Machine-learning estimates, not calculations

Cu(110)/Sc3InN(111) interface by ML-predicted r²SCAN+rVV10 → work per unit area to separate the interface into two free surfaces 3.03 J m-2
Au(110)/Mo5Si3(110) interface by ML-predicted r²SCAN+rVV10 → work per unit area to separate the interface into two free surfaces 3.18 J m-2
Cmcm ZrSi2(021) on Fm-3m Ir(110) by ML-predicted r²SCAN+rVV10 → work per unit area to separate the interface into two free surfaces 5.02 J m-2
Co2Si(001)/Rb2TeCl6(100) interface by ML-predicted r²SCAN+rVV10 (remark: this method failed a lab check: work of separation) → work per unit area to separate the interface into two free surfaces 0.44 J m-2
SnO2(101)/SiS2(100) interface by ML-predicted r²SCAN+rVV10 → work per unit area to separate the interface into two free surfaces 0.26 J m-2
TiSi(001)/hexagonal C(0001) interface by ML-predicted r²SCAN+rVV10 → work per unit area to separate the interface into two free surfaces 0.52 J m-2
CrB4(101)/MoO3(100) interface by ML-predicted r²SCAN+rVV10 (remark: this method failed a lab check: work of separation) → work per unit area to separate the interface into two free surfaces 1.79 J m-2
VTc(100)/cubic GeTe(110) interface by ML-predicted r²SCAN+rVV10 (remark: this method failed a lab check: work of separation) → work per unit area to separate the interface into two free surfaces 3.17 J m-2
VNi3(001)/TiAl3(001) interface by ML-predicted r²SCAN+rVV10 → work per unit area to separate the interface into two free surfaces 4.71 J m-2
Dy(0001)/HoTe(100) interface by ML-predicted r²SCAN+rVV10 → work per unit area to separate the interface into two free surfaces 1.56 J m-2
NiSb(10-10)/PbClF(001) interface by ML-predicted r²SCAN+rVV10 (remark: this method failed a lab check: work of separation) → work per unit area to separate the interface into two free surfaces 0.25 J m-2
WB2(0001)/SrMg2As2(10-11) interface by ML-predicted r²SCAN+rVV10 (remark: this method failed a lab check: work of separation) → work per unit area to separate the interface into two free surfaces 1.76 J m-2
InGaO3(0001)/orthorhombic SrZrO3(001) interface by ML-predicted r²SCAN+rVV10 → work per unit area to separate the interface into two free surfaces 1.8 J m-2
HgIn(10-14)/Nb(110) interface by ML-predicted r²SCAN+rVV10 → work per unit area to separate the interface into two free surfaces 2.44 J m-2
P6/mmm HfB2(0001) on P42/mnm TaO2(100) by ML-predicted r²SCAN+rVV10 → work per unit area to separate the interface into two free surfaces 3.14 J m-2
Mo3Al2C(110)/ZnSiAs2(110) interface by ML-predicted r²SCAN+rVV10 (remark: this method failed a lab check: work of separation) → work per unit area to separate the interface into two free surfaces 2.16 J m-2